Estimated by a model fitted to DFT

crystal; space group; case; theory; result
zinc-blende GaAs; F-43m; As on Ga's site next to Fe on Ga's site; surrogate DFT-HSE06; binding energy (positive if they attract) (As_Ga(+2) + Fe_Ga(0) → As_Ga–Fe_Ga(+2)) 0.11 eV
beta-gallium oxide; C2/m; Y–Co complex (Y_Ga–Co_i); estimated DFT-HSE06; binding energy (positive if they attract) (between neutral defects) 0.05 eV
alpha-quartz germanium dioxide; P3121; Hf–Nb complex (Hf_Ge–Nb_Ge); ML-estimated DFT-HSE06; binding energy (positive if they attract) (between neutral defects) 0.27 eV
diamond cubic Si; Fd-3m; Al on Si's site next to interstitial Na; estimated DFT-HSE06; binding energy (positive if they attract) (Al_Si(-1) + Na_i(+1) → Al_Si–Na_i(0)) 0.57 eV
bromellite (beryllium oxide); -; Sc–vacancy complex (Sc_Be–v_O); ML-DFT-HSE06; binding energy (positive if they attract) (Sc_Be(+1) + v_O(0) → Sc_Be–v_O(+1)) 1.61 eV
InGaZnO4; P2/m; Re on In's site next to Zr on Ga's site, an ordered alloy; ML-DFT-HSE06; binding energy (positive if they attract) (Re_In(0) + Zr_Ga(+1) → Re_In–Zr_Ga(+1)) 0.19 eV
monoclinic hafnium oxide; -; Cu–Mn complex (Cu_i–Mn_i); estimated DFT-HSE06; binding energy (positive if they attract) (Fermi level at mid-gap) 0.28 eV
hexagonal La2O3; P-3m1; C on O's site next to interstitial Cl; ML-DFT-HSE06; binding energy (positive if they attract) (Fermi level at mid-gap) 1.95 eV